Learned estimates of DFT results for known or invented materials

ML-r²SCAN run on W4Ge3 (001) surface (space group P4/nmm) finished: electron work function = 4.7 eV
ML-r²SCAN run on Ca8TbMg5Al4Sn12 (100) surface (space group I41md) finished: electron work function = 3.8 eV